Surrogate-model predictions

aluminum nitride (AlN), migration of the P(Al)–Va(Al) pair, charge state -3 by ML-estimated r2SCAN meta-GGA => migration barrier 3.05 eV
monoclinic HfO2 in P21/c, B on Hf's site next to Y on Hf's site by surrogate HSE06 hybrid DFT (remark: shallow levels aren't counted) => (2−/3−) charge transition level above the VBM 5.57 eV
zinc selenide (ZnSe), O(Se)–Va(Se) pair by ML-predicted HSE06 hybrid DFT (remark: shallow levels aren't counted) => (2+/0) charge transition level above the VBM 1.35 eV
corundum (alumina), In(Al)–Cl(i) pair by surrogate HSE06 hybrid DFT => Eb ((In(Al)-Cl(i))¹⁻ from In(Al)⁰ + Cl(i)¹⁻, positive = bound) 0.53 eV
silicon (Si), Se(Si)–Mn(i) pair by ML-predicted HSE06 hybrid DFT => Eb (neutral pair from neutral constituents, positive = bound) 1.05 eV
bulk 2H-molybdenum disulfide in P6_3/mmc, No. 194, P diffusing interstitially, charge state +1 by estimated r2SCAN meta-GGA => migration barrier 0.89 eV
gallium nitride (GaN), Mg(Ga)–O(i) pair by ML-predicted HSE06 hybrid DFT => Eb ((Mg(Ga)-O(i))⁰ from Mg(Ga)¹⁻ + O(i)¹⁺, positive = bound) 1.22 eV
diamond-cubic Ge in Fd-3m, P on Ge's site next to Zn on Ge's site by ML-HSE06 hybrid DFT => Eb (neutral pair from neutral constituents, positive = bound) 1.65 eV
low quartz (silica), Al(Si)–Zn(Si) pair by ML-predicted HSE06 hybrid DFT (remark: shallow levels aren't counted) => (2−/3−) charge transition level above the VBM 4.51 eV
HZO (HfZrO4) in Pc, No. 7, Ca(Zr)–N(O) pair, an ordered alloy by ML-estimated HSE06 hybrid DFT (remark: shallow levels aren't counted) => (3+/2+) charge transition level above the VBM 1.41 eV
beta-silicon nitride in P6_3/m, No. 176, Te(N)–Cr(i) pair by surrogate HSE06 hybrid DFT => Eb (Fermi level at the conduction band minimum, positive = bound) 0.52 eV
monoclinic zirconia in P2_1/c, No. 14, Ba(Zr)–Hf(Zr) pair by ML-estimated HSE06 hybrid DFT => Eb ((Ba(Zr)-Hf(Zr))²⁺ from Ba(Zr)²⁺ + Hf(Zr)⁰, positive = bound) -0.06 eV
monoclinic gallium oxide, Sb(Ga)–Zn(Ga) pair by estimated HSE06 hybrid DFT (remark: shallow levels aren't counted) => (2+/1+) charge transition level above the VBM 0.29 eV
3C-silicon carbide in F-43m, No. 216, migration of the Zr(Si)–Va(Si) pair, charge state 0 by estimated r2SCAN meta-GGA => migration barrier 5.13 eV
hafnon (hafnium silicate), Sn(Hf)–Ta(Hf) pair by surrogate HSE06 hybrid DFT => Eb (Fermi level at the valence band maximum, positive = bound) -0.13 eV
cubic BAs in F-43m, P on B's site next to a vacancy of As by surrogate HSE06 hybrid DFT (remark: shallow levels aren't counted) => (0/1−) charge transition level above the VBM 1.4 eV
gallium phosphide (GaP), B diffusing interstitially, charge state +3 by ML-estimated r2SCAN meta-GGA => migration barrier 1.17 eV
IGZO (InGaZnO4) in P2/m, No. 10, Ag(In)–Cd(Ga) pair, an ordered alloy by ML-HSE06 hybrid DFT => Eb (neutral pair from neutral constituents, positive = bound) 0.38 eV
zinc oxide (ZnO), Si(Zn)–Ta(Zn) pair by estimated HSE06 hybrid DFT => Eb ((Si(Zn)-Ta(Zn))⁴⁺ from Si(Zn)²⁺ + Ta(Zn)²⁺, positive = bound) -1.68 eV
magnesium oxide (MgO), Cu diffusing interstitially, charge state +2 by surrogate HSE06 hybrid DFT => migration barrier 0.87 eV
gallium arsenide (GaAs), La(Ga)–H(i) pair by surrogate HSE06 hybrid DFT => Eb ((La(Ga)-H(i))¹⁻ from La(Ga)⁰ + H(i)¹⁻, positive = bound) 0.29 eV
indium phosphide (InP), Zn(In)–O(i) pair by surrogate HSE06 hybrid DFT => Eb (Fermi level at the valence band maximum, positive = bound) 0.12 eV
calcium fluoride (CaF2) in Fm-3m, No. 225, Va(F)–C(i) pair by ML-HSE06 hybrid DFT => Eb ((Va(F)-C(i))⁰ from Va(F)¹⁺ + C(i)¹⁻, positive = bound) 1.84 eV
alpha-quartz germanium dioxide, Mg(Ge)–N(i) pair by ML-estimated HSE06 hybrid DFT => Eb (Fermi level in the middle of the gap, positive = bound) 2.86 eV